Estimates for ideal, clean interfaces

crystal & method & remark & result \\
\hline
BP(100) [F$\bar{4}$3m] covered by FeGa$_{3}$(001) [P4$_{2}$/mnm] & ML-predicted r²SCAN+rVV10 & - & work per unit area to separate the interface into two free surfaces 2.81 J/m2 \\
GaAs(111)B [F$\bar{4}$3m] covered by TiB$_{2}$(0001) [P6/mmm] & ML-predicted r²SCAN+rVV10 & this method failed a lab check: work of separation & work per unit area to separate the interface into two free surfaces 3.82 J/m2 \\
Sb$_{2}$Se$_{3}$(100) [Pnma] covered by Ag(100) [Fm$\bar{3}$m] & ML-predicted r²SCAN+rVV10 & this method failed a lab check: work of separation & work per unit area to separate the interface into two free surfaces 0.68 J/m2 \\
I4/m Ta4N5(100) on Pm-3m ThRh3(100) & ML-predicted r²SCAN+rVV10 & - & work per unit area to separate the interface into two free surfaces 4.06 J/m2 \\
NdOCl(001) [P4/nmm] covered by YB$_{6}$(110) [Pm$\bar{3}$m] & ML-predicted r²SCAN+rVV10 & this method failed a lab check: work of separation & work per unit area to separate the interface into two free surfaces 0.65 J/m2 \\
Ag$_{2}$BaGeS$_{4}$(100) [I$\bar{4}$2m] covered by Th$_{3}$N$_{4}$(01$\bar{1}$5) [R$\bar{3}$m] & ML-predicted r²SCAN+rVV10 & - & work per unit area to separate the interface into two free surfaces 0.72 J/m2 \\
GeO$_{2}$(101) [P4$_{2}$/mnm] covered by ThIr$_{5}$(11$\bar{2}$1) [P6/mmm] & ML-predicted r²SCAN+rVV10 & this method failed a lab check: work of separation & work per unit area to separate the interface into two free surfaces 2.42 J/m2 \\
MoO$_{3}$(100) [Pnma] covered by HoMg(100) [Pm$\bar{3}$m] & ML-predicted r²SCAN+rVV10 & this method failed a lab check: work of separation & work per unit area to separate the interface into two free surfaces 5.57 J/m2 \\
P63/mmc Ti3Al(10-10) on P6/mmm SrAg5(10-10) & ML-predicted r²SCAN+rVV10 & - & work per unit area to separate the interface into two free surfaces 2.76 J/m2 \\
V$_{3}$Sn(111) [Pm$\bar{3}$n] covered by W$_{2}$C(101) [Pbcn] & ML-predicted r²SCAN+rVV10 & - & work per unit area to separate the interface into two free surfaces 5.62 J/m2 \\
Pm-3m AuZn(111) on Pnma MoO3(100) & ML-predicted r²SCAN+rVV10 & this method failed a lab check: work of separation & work per unit area to separate the interface into two free surfaces 0.99 J/m2 \\
R32 Ni3S2(01-12) on Im-3m Mo(110) & ML-predicted r²SCAN+rVV10 & - & work per unit area to separate the interface into two free surfaces 3.87 J/m2 \\
Ba$_{3}$As$_{2}$O$_{8}$(01$\bar{1}$2) [R$\bar{3}$m] covered by YGe$_{3}$(010) [Cmcm] & ML-predicted r²SCAN+rVV10 & this method failed a lab check: work of separation & work per unit area to separate the interface into two free surfaces 1.08 J/m2 \\
K$_{3}$AuO(100) [Pm$\bar{3}$m] covered by ZrO$_{2}$(100) [Pca2$_{1}$] & ML-predicted r²SCAN+rVV10 & - & work per unit area to separate the interface into two free surfaces 0.76 J/m2 \\
Ga(010) on MgO(001) (rock salt structure) & ML-predicted r²SCAN+rVV10 & this method failed a lab check: a work of adhesion's change between two substrates & reversible work per unit area to separate the interface into two free surfaces 0.42 J/m2 \\
Tc(10$\bar{1}$0) [P6$_{3}$/mmc] covered by NiTe$_{2}$(0001) [P$\bar{3}$m1] & ML-predicted r²SCAN+rVV10 & - & work per unit area to separate the interface into two free surfaces 2.44 J/m2 \\
LaMg(110) [Pm$\bar{3}$m] covered by W(110) [Pm$\bar{3}$n] & ML-predicted r²SCAN+rVV10 & - & work per unit area to separate the interface into two free surfaces 2.99 J/m2 \\
NaInS$_{2}$(10$\bar{1}$4) [R$\bar{3}$m] covered by ZrMo$_{2}$(110) [Fd$\bar{3}$m] & ML-predicted r²SCAN+rVV10 & this method failed a lab check: work of separation & work per unit area to separate the interface into two free surfaces 2.17 J/m2 \\
Ti$_{2}$InN(0001) [P6$_{3}$/mmc] covered by MgAu(111) [Pm$\bar{3}$m] & ML-predicted r²SCAN+rVV10 & - & work per unit area to separate the interface into two free surfaces 3.3 J/m2 \\
Fm-3m ZrN(100) on Pm-3m FeRh(100) & ML-predicted r²SCAN+rVV10 & - & work per unit area to separate the interface into two free surfaces 3.09 J/m2 \\
VN(100) [Fm$\bar{3}$m] covered by Li(111) [Im$\bar{3}$m] & ML-predicted r²SCAN+rVV10 & - & work per unit area to separate the interface into two free surfaces 1.74 J/m2 \\
Al-terminated 211 MAX-type Nb$_{2}$AlC(0001)–Al(001) interface & ML-predicted r²SCAN+rVV10 & this method has passed no lab check, and failed one on pairs that react & reversible work per unit area to separate the interface into two free surfaces 2.55 J/m2 \\
GaN(110) [F$\bar{4}$3m] covered by CaTi$_{2}$O$_{4}$(010) [Cmcm] & ML-predicted r²SCAN+rVV10 & this method failed a lab check: work of separation & work per unit area to separate the interface into two free surfaces 2.19 J/m2 \\
SrSn$_{2}$As$_{2}$(0001) [R$\bar{3}$m] covered by Ag(100) [Fm$\bar{3}$m] & ML-predicted r²SCAN+rVV10 & - & work per unit area to separate the interface into two free surfaces 1.05 J/m2 \\
Ag$_{3}$Sn(100) [Pmmn] covered by LaRh$_{2}$(111) [Fd$\bar{3}$m] & ML-predicted r²SCAN+rVV10 & - & work per unit area to separate the interface into two free surfaces 2.15 J/m2 \\
Ni$_{3}$Ge(110) [Pm$\bar{3}$m] covered by LaH$_{2}$(110) [Fm$\bar{3}$m] & ML-predicted r²SCAN+rVV10 & - & work per unit area to separate the interface into two free surfaces 2.52 J/m2 \\
Ca$_{2}$Si(100) [Pnma] covered by Zr$_{2}$Si(001) [I4/mcm] & ML-predicted r²SCAN+rVV10 & this method failed a lab check: work of separation & work per unit area to separate the interface into two free surfaces 1.7 J/m2 \\
Ba$_{3}$As$_{14}$(011) [P2$_{1}$/c] covered by HfSiS(001) [P4/nmm] & ML-predicted r²SCAN+rVV10 & this method failed a lab check: work of separation & work per unit area to separate the interface into two free surfaces 0.24 J/m2 \\
Al(111) on LiTaO3(11−20) (lithium niobate structure) & ML-predicted r²SCAN+rVV10 & this method failed a lab check: a work of adhesion's change between two substrates & reversible work per unit area to separate the interface into two free surfaces 1.39 J/m2 \\
Cu$_{2}$ZnGeTe$_{4}$(001) [I$\bar{4}$] covered by YIr$_{2}$(100) [Fd$\bar{3}$m] & ML-predicted r²SCAN+rVV10 & this method failed a lab check: work of separation & work per unit area to separate the interface into two free surfaces 2.4 J/m2 \\
SrSn(001) [Cmcm] covered by FePt(001) [P4/mmm] & ML-predicted r²SCAN+rVV10 & - & work per unit area to separate the interface into two free surfaces 2.24 J/m2 \\
YB$_{12}$(111) [Fm$\bar{3}$m] covered by SrPd$_{5}$(0001) [P6/mmm] & ML-predicted r²SCAN+rVV10 & - & work per unit area to separate the interface into two free surfaces 4.6 J/m2 \\